Crystal; Space group; Method; E [GPa]
SnSbTe2I; R-3m; ML-r²SCAN; 33.0
LaCu3 intermetallic; P63/mmc; ML-r²SCAN; 63
NiGe2O5; P-1; ML-r2SCAN+U; 216
Y2ScPd6 intermetallic; C2/c; ML-GGA-PBEsol; 100